Estimates, from a fitted model

For each compound: ML-estimated fundamental band gap [electron volts]; ML-estimated Young's modulus [GPa]; ML-estimated atomic volume [Å³]
LiN$_6$SbSn$_3$ = 2.01 213 12.46
Zn$_{0.1}$Fe$_{0.9}$Se = 0.97 50 19.71
MoS$_{0.97}$Se$_{1.03}$ = 1.66 92 18.81
SSe$_{12}$Sn$_3$Sr$_3$Zn$_4$ = 2.12 47.3 27.0
Fe$_2$Na$_2$O$_{12}$S$_3$ = 3.40 78 12.07
Zn0.71Cd2.29P2 = 0.83 68 21.8
BMg$_3$O$_{26}$Sb$_8$Y = 3.78 200 11.65
Cs$_{0.62}$Ag$_{0.38}$InSe$_2$ = 1.74 29.2 32.3
Cu$_{1.83}$Ag$_{0.17}$ZnSnS$_4$ = 1.49 76 20.2
ZrTa$_{0.4}$V$_{0.6}$N$_3$ = 1.40 243 11.51
BaCuErSe$_3$ = 1.99 69 25.3
Mg0.92Zn0.08SiAs2 = 1.94 78 23.0
Cu$_{1.6}$Ag$_{1.4}$PS$_4$ = 2.40 62 19.15
Ag2GeTeSe2 = 0.80 33.3 26.6
MgMn$_7$Te$_8$ = 1.70 45.8 26.8
CaH$_3$InO$_4$ = 4.52 92 9.94
MnNbSe$_3$ [P6$_3$/mmc] = 0.88 71 21.0
Sr1.98Cd0.02GeTe2Se2 = 1.30 40.4 30.9
Cd$_{0.95}$Mg$_{0.05}$Se = 1.89 41.5 27.9
Cu$_{1.42}$Ag$_{0.58}$ZnGeSe$_4$ = 1.33 67 22.5
In3Si5N9O [Pbcm] = 3.34 227 11.97
O$_3$SmY = 5.39 186 14.46
Ce$_{0.8}$Eu$_{0.2}$O$_{1.9}$ = 2.99 202 13.56
Cl$_7$GaS = 3.29 13.0 28.5
KAlZn2Se4 = 3.04 42.8 25.7
Na0.01K0.99LiBr2 [Cmcm] = 6.94 23.8 28.9
Pb$_{0.84}$Sn$_{0.16}$S = 0.72 67 25.9
Cl$_8$Fe$_2$Pd = 1.87 23.6 23.9
ZnW$_{0.54}$Mo$_{0.46}$S$_4$ = 2.07 36.7 23.4
TiAl$_{2.4}$Ga$_{1.6}$O$_8$ = 3.77 247 10.37
CeO$_3$Ti = 0.74 181 12.30
Ge$_{0.997}$O = 1.97 74 15.03